Estimates only: a machine-learned model predicted what each named method would give, and no value below is a calculation or measurement. Some random noise has been added.

Our estimated HSE06 estimate of the interstitial detachment energy (cost of moving the added interstitial far from the cluster, all species neutral) for the H_i defect bound to a dopant-vacancy complex of composition Sn4V in Si is 1.27 eV.
Here the binding energy of the complex for neutral defects (isolated defects minus complex) for a complex of As on the Ge site and vanadium on the Ge site in zinc blende SiGe (F4̄3m, no. 216, alloy with ordered site occupancy) is given by estimated HSE06 as 0.6 eV.
System: the vanadium interstitial trapped by a vacancy whose nearest neighbours include four N in diamond-cubic Ge (Fd-3m); functional: estimated HSE06; neutral-interstitial binding energy: about 2.30 eV.
Here the pair binding energy (isolated defects minus complex) for neutral pair from neutral constituents for the gallium–sulfur complex (Ga_{Ge}–S_{Ge}) in α-Ge is given by estimated HSE06 as 1.3 eV.
If estimated HSE06 is used for As on Ge's site next to S on Ge's site in zinc-blende SiGe (F-43m, an ordered alloy), the resulting association energy (positive means attraction) for neutral defects is about 0.33 eV.
Note that the estimated HSE06 E<sub>b</sub> (neutral pair from neutral constituents, energy cost of separating the pair) for Ag on Ge's site next to Cd on Ge's site in zinc-blende SiGe (F-43m, an ordered alloy) is about 0.6 eV.
Question: For Hf at an interstitial site added to a vacancy decorated with three Al on adjacent substitutional sites in diamond cubic silicon (Fd-3m), what is the interstitial detachment energy (cost of moving the added interstitial far from the cluster, all species neutral) in estimated HSE06? Answer: 1.6 eV.
Within estimated HSE06, the interstitial binding energy (relative to the existing neutral cluster and a distant neutral interstitial, positive if bound) for the defect in diamond-cubic Ge made by adding Pd at an interstitial site to the C4V complex comes to about 2.13 eV.
Within estimated HSE06, the pair binding energy for neutral pair from neutral constituents (positive = bound) for a substitutional Ni dopant neighboring the Co interstitial in elemental silicon (Si) comes to about 1.5 eV.
With the estimated HSE06 functional, the binding energy E_b (positive if bound) for neutral defects for interstitial Mn adjacent to interstitial vanadium in Si works out to about 1.1 eV.
The value we adopt for the estimated HSE06 binding energy E$_{b}$ (> 0 is attractive) for neutral pair from neutral constituents of the La–Zn complex ($\mathrm{La_{Si}}$–$\mathrm{Zn_{Si}}$) in zinc-blende SiGe (ordered alloy phase) is 1.2 eV.
Here the binding energy (positive if they attract) (between neutral defects) for W on Si's site next to interstitial Ni in diamond cubic Si (Fd-3m) is given by estimated HSE06 as about 2.94 eV.
When the vacancy-dopant cluster SV in diamond-cubic germanium (Fd-3m, no. 227) with interstitial Zr attached is treated with estimated HSE06, the attachment energy (one extra neutral interstitial joining a neutral cluster, positive if bound) is about 3.7 eV.
Going by estimated HSE06, the interstitial-to-cluster binding energy for one H atom in an interstitial position bound to the Al4V complex in diamond cubic Si (Fd-3m) (remark: all defects neutral) should be 1.89 eV.
Estimated HSE06 E_b (neutral defects, energy cost of separating the pair) for a rhenium–scandium defect pair (Re(Si)–Scᵢ) in zinc-blende GeSi (ordered alloy structure): about 1.76 eV.
For the defect in diamond-cubic Ge (Fd-3m, no. 227) made by adding one Ti atom in an interstitial position to a cluster of four N substituted next to a vacancy, we find the estimated HSE06 trapping energy (energy released when the neutral cluster binds one more neutral interstitial) to be 2.8 eV.
Our estimated HSE06 estimate of the cluster binding energy (isolated neutral vacancy and dopants minus the neutral cluster) for a cluster of one Si and two Sn substituted next to a vacancy in diamond-cubic Ge (Fd-3m) is 1.6 eV.
In the case of a nearest-neighbor Hf_i–Al_i pair in zinc blende Si0.5Ge0.5 (an ordered alloy), the binding energy (positive if they attract) (between neutral defects) from estimated HSE06 is 1.05 eV.
